Output of a DFT surrogate for possibly hypothetical materials (not first-principles results):

## Hf2In (I4/mmm)
ML-r2SCAN results
estimated SOC-corrected band gap: 0.00 eV